BaCd3S4 (barium cadmium sulfide) (space group P-43m, no. 215), antisite S on the Cd sublattice
functional: ML-r2SCAN+rVV10 with HSE06 band edges
remark: further charges may be stable
transition level above valence band (+1/0): 0.76 eV